Machine-learning estimates, not calculations

## cubic Sc2O3, Ge on Sc's site next to Li on Sc's site
ML-estimated HSE06 results
charge-neutral pair binding energy: 4.19 eV

## zinc-blende BAs, substitutional Al on the B sublattice next to an As vacancy
estimated HSE06 results
energy released by the reaction Al_B(0) + v_As(0) → Al_B–v_As(0): 1.54 eV

## Hf0.5Zr0.5O2 in hafnia's polar orthorhombic form, with Hf and Zr in alternate (001) planes, Mg on Hf's site next to Mg on Zr's site
ML-predicted HSE06 results
equilibrium binding energy at the conduction band's bottom: -0.52 eV

## α-Al2O3, Be-on-Al substitution directly beside the Cd-on-Al substitution
ML-estimated HSE06 results
association energy for Be_Al(0) + Cd_Al(-1) → Be_Al–Cd_Al(-1): 0.41 eV

## monoclinic ZrO2 [P21/c], La_Zr-W_Zr complex
ML-estimated HSE06 results
pair binding energy (La_Zr(-1) + W_Zr(0) → La_Zr–W_Zr(-1)): 0.18 eV

## zinc-blende GaAs [F-43m], La on Ga's site next to Si on Ga's site
ML-estimated HSE06 results
reaction energy gain for La_Ga(0) + Si_Ga(+1) → La_Ga–Si_Ga(+1): 0.13 eV

## silicon, substitutional O on the Si site next to substitutional Au on the Si site
ML-estimated HSE06 results
binding energy with the Fermi level at the conduction band's bottom: 1.94 eV

## bixbyite Y2O3, interstitial Mn next to interstitial O
estimated HSE06 results
binding energy of the neutral pair: 3.78 eV

## monoclinic HfO2 [P21/c], missing O atom beside Li in place of one Hf atom
ML-predicted HSE06 results
binding energy with pair and constituents neutral: 6.77 eV

## zinc-blende InP [F-43m], phosphorus at an indium site paired with substitutional zirconium on the indium sublattice
ML-HSE06 results
energy released by the reaction P_In(0) + Zr_In(+1) → P_In–Zr_In(+1): 0.29 eV

## cubic AlAs, La in place of one Al atom next to an extra, interstitial Mn atom
ML-HSE06 results
energy released by the reaction La_Al(0) + Mn_i(+2) → La_Al–Mn_i(+2): 0.23 eV

## bixbyite In2O3 [Ia-3], As_O-Si_In pair
ML-estimated HSE06 results
complex binding energy with E_F at the host's own trapped hole's level: 0.21 eV

## tetragonal SrTiO3, complex of a B_Ti substitution and P in place of one Sr atom
ML-predicted HSE06 results
binding energy (positive if they attract) (B_Ti(+1) + P_Sr(+3) → B_Ti–P_Sr(+4)): 0.55 eV

## wurtzite GaN, Sn occupying one Ga site adjacent to the In-on-Ga substitution
estimated HSE06 results
binding energy (positive if they attract) (Fermi level at the valence band's top): -0.02 eV

## orthorhombic Si2N2O, C on Si's site next to P on Si's site
ML-HSE06 results
binding energy of the complex formed via C_Si(0) + P_Si(+1) → C_Si–P_Si(+1): 0.35 eV

## 4H-SiC, nearest-neighbor pair of O at a Si site and Cl on the C site
estimated HSE06 results
energy gain upon Cl_C(-1) + O_Si(0) → Cl_C–O_Si(-1): 4.23 eV

## wurtzite ZnO, single C atom replacing O and one Na atom in an interstitial position on neighbouring sites
surrogate HSE06 results
binding energy for C_O(0) + Na_i(+1) → C_O–Na_i(+1): 0.2 eV

## crystalline InGaZnO4, with Ga and Zn ordered in rows, complex of Ca at a Zn site and a La atom occupying a Zn site
ML-HSE06 results
charge-conserving binding energy for Ca_Zn(0) + La_Zn(+1) → Ca_Zn–La_Zn(+1): 0.08 eV

## diamond-cubic Ge, complex of an extra, interstitial Co atom and an extra, interstitial H atom
surrogate HSE06 results
energy released by the reaction Co_i(+1) + H_i(-1) → Co_i–H_i(0): 0.98 eV

## zircon-type HfSiO4, F on O's site next to W on Hf's site
ML-HSE06 results
binding energy (positive if they attract) (F_O(-1) + W_Hf(-2) → F_O–W_Hf(-3)): 0.75 eV

## anatase TiO2 [I41/amd], Al substituting for Ti paired with a Te_O substitution
surrogate HSE06 results
binding energy of the pair in charge state +3: 1.4 eV

## rock-salt MgO, Ca-on-Mg substitution directly beside a single O vacancy
ML-predicted HSE06 results
neutral-state association energy: 0.1 eV

## zinc-blende ZnS, nearest-neighbor pair of the zinc vacancy and silicon in place of one zinc atom
ML-predicted HSE06 results
binding energy (positive if they attract) (between neutral defects): 4.98 eV

## bulk 2H-MoS2, extra, interstitial C atom next to a Cu interstitial
ML-estimated HSE06 results
E_B (neutral): 1.23 eV

## wurtzite AlN [P63mc], Ga_Al substitution paired with a N_Al substitution
ML-estimated HSE06 results
defect-pair binding energy for Ga_Al(0) + N_Al(+1) → Ga_Al–N_Al(+1): 0.1 eV

## diamond, Bi occupying one C site in the first coordination shell of P substituting for C
surrogate HSE06 results
binding energy (positive if they attract) (Bi_C(+1) + P_C(+1) → Bi_C–P_C(+2)): -2.95 eV

## fluorite CaF2, Mg-on-Ca substitution adjacent to Al at a site normally held by Ca
estimated HSE06 results
complex binding energy for total charge 0: 0.32 eV

## α-quartz SiO2, C on O's site next to interstitial Li
ML-estimated HSE06 results
binding energy (positive if they attract) (C_O(0) + Li_i(+1) → C_O–Li_i(+1)): -0.04 eV

## rhombohedral LaAlO3, nearest-neighbor pair of Zr replacing a La atom and Se in place of one O atom
ML-HSE06 results
complex binding energy, Se_O(0) + Zr_La(0) → Se_O–Zr_La(0): 0.53 eV